Surrogate-model predictions for materials that may not exist (not first-principles results)

triclinic FeCr2Tl2F12 in No. 2 / ML-r2SCAN+U / splitting between the top valence band and the next same-spin band 0.201 eV